Machine-learning estimates for real and hypothetical materials.

Task: estimate the ML-DFT-r2SCAN result for Bi2Cu4O16Pr3Sm3 (No. 6).
Answer: elastic constant C44 59.8 GPa

Task: estimate the ML-DFT-r2SCAN result for B4KRh6 (No. 191).
Answer: elastic constant C44 56.9 GPa

Q: What does ML-DFT-r2SCAN give for Al33Pt8Rh3 (No. 44)?
A: The elastic constant C44 is 67.4 GPa.

Q: What does ML-r²SCAN+rVV10 give for Cl12K4SbTl (No. 141)?
A: The elastic constant C44 is 8.9 GPa.

Task: estimate the ML-DFT-r2SCAN result for Ag13Au4Pd6 (No. 12).
Answer: elastic constant C44 45.2 GPa

Q: What does ML-r²SCAN+rVV10 give for CuGaTeS (Cc)?
A: The elastic constant C44 is 46.3 GPa.

Task: estimate the ML-DFT-r2SCAN result for AuHfIn (No. 139).
Answer: elastic constant C44 54.3 GPa

Task: estimate the ML-DFT-r2SCAN result for Ag4GeMg3 (No. 166).
Answer: elastic constant C44 20.3 GPa

Q: What does ML-DFT-r2SCAN give for Ce12HfAl3Fe5Pd (P3m1)?
A: The elastic constant C44 is 24.4 GPa.

Q: What does ML-DFT-r2SCAN give for C5CaSb2SnTa5Y2 (No. 107)?
A: The elastic constant C44 is 33.5 GPa.

Q: What does ML-r²SCAN+rVV10 give for Al7Ge13Si4Te8 (No. 156)?
A: The elastic constant C44 is 17.1 GPa.

Task: estimate the ML-DFT-r2SCAN result for Ba2Mg3In4Al (P-4m2).
Answer: elastic constant C44 25.7 GPa

Task: estimate the ML-DFT-r2SCAN result for Ni2SnSb (P-3c1).
Answer: elastic constant C44 65.8 GPa

Q: What does ML-DFT-r2SCAN give for Bi4La5Zr15 (No. 12)?
A: The elastic constant C44 is 38.3 GPa.

Task: estimate the ML-DFT-r2SCAN result for LaSr11 (No. 160).
Answer: elastic constant C44 6.4 GPa

Task: estimate the ML-DFT-r2SCAN result for BTa4Y (No. 191).
Answer: elastic constant C44 74.1 GPa

Q: What does ML-DFT-r2SCAN give for Ga4Th3 (No. 148)?
A: The elastic constant C44 is 40.1 GPa.

Task: estimate the ML-r²SCAN+rVV10 result for Bi3InS6 (R-3).
Answer: elastic constant C44 16.4 GPa

Task: estimate the ML-DFT-r2SCAN result for Cu3DyGe8Si3 (No. 5).
Answer: elastic constant C44 58.7 GPa

Q: What does ML-DFT-r2SCAN give for CaIr4LaSi4 (No. 123)?
A: The elastic constant C44 is 101.6 GPa.

Q: What does ML-r²SCAN and HSE06 give for GeN2Zr (No. 33)?
A: The elastic constant C44 is 50.9 GPa.

Q: What does ML-r²SCAN+rVV10 and r²SCAN give for BaNiP6SrZn (No. 9)?
A: The elastic constant C44 is 28.9 GPa.

Q: What does ML-DFT-r2SCAN give for Sr2La2Sc5Bi6Au3 (Immm)?
A: The elastic constant C44 is 22.6 GPa.

Q: What does ML-DFT-r2SCAN give for AlCHf3 (No. 221)?
A: The elastic constant C44 is 79.4 GPa.

Task: estimate the ML-DFT-r2SCAN result for HfIn4IrZn2 (No. 6).
Answer: elastic constant C44 39.5 GPa

Task: estimate the ML-DFT-r2SCAN result for Hf3InRh4 (No. 165).
Answer: elastic constant C44 31.5 GPa

Task: estimate the ML-DFT-r2SCAN result for Pd3Te3Ti4V2 (No. 131).
Answer: elastic constant C44 45.7 GPa

Q: What does ML-r²SCAN+rVV10 give for BiIn4Te2 (No. 12)?
A: The elastic constant C44 is 11.0 GPa.

Q: What does ML-DFT-r2SCAN give for AgAu4Zn2 (No. 139)?
A: The elastic constant C44 is 27.3 GPa.

Q: What does ML-DFT-r2SCAN give for Cu4Ge3La2Pt4Si3 (No. 160)?
A: The elastic constant C44 is 44.4 GPa.

Q: What does ML-r²SCAN+rVV10 and r²SCAN give for CaMgP2Sr (No. 36)?
A: The elastic constant C44 is 29.9 GPa.

Task: estimate the ML-r²SCAN+U result for CrMnNdO6 (No. 163).
Answer: elastic constant C44 63.1 GPa